Output of a DFT surrogate for possibly hypothetical materials

Within ML-r²SCAN+rVV10 with HSE06 band edges, monoclinic ZnV<sub>2</sub>O<sub>6</sub>(001) with a bcc Na(100) overlayer (remark: this method failed a lab check) is found to have a Schottky barrier to the conduction band of 0.51 eV.
a (110)-oriented Na<sub>3</sub>BaNb<sub>4</sub>O<sub>12</sub> surface (space group Im-3) was studied in ML-r²SCAN, where its surface energy σ equals 1.22 J/m².
SrCaMnTiO<sub>6</sub> (space group P2<sub>1</sub>) was studied in ML-r²SCAN+U, where its shear modulus equals 110 GPa.
amorphous Hf<sub>0.87</sub>Y<sub>0.1</sub>Mg<sub>0.03</sub>O<sub>1.752</sub>N<sub>0.112</sub> was studied in ML-r²SCAN+rVV10 (remark: a learned potential made the glass), where its elastic modulus (E) equals 149 GPa.
Within ML-r²SCAN, quasi-harmonic to first order, CaAg<sub>2</sub>HfO<sub>4</sub> (space group Pbcm) is found to have a direction-averaged linear expansion coefficient α<sub>L</sub>(300 K) computed with the r2SCAN functional of 5.4 ppm/°C.
Within ML-r²SCAN+rVV10, AgZn<sub>3</sub>ScSe<sub>5</sub> (space group Pmn2<sub>1</sub>) is found to have a shear modulus of 17.9 GPa.
amorphous Ge0.9Al0.1O1.95 on GaN was studied in ML-r²SCAN with hybrid band edges (remark: a learned potential made the glass; this method failed a lab check), where its conduction band lineup (Ge<sub>0.9</sub>Al<sub>0.1</sub>O<sub>1.95</sub> measured from GaN) equals 1.10 eV.
a crystalline AgIr gate on a-HfO<sub>2</sub> was studied in ML-r²SCAN (remark: a learned potential made the glass; this method failed a lab check), where its Φ<sub>m</sub>,eff equals 4.64 eV.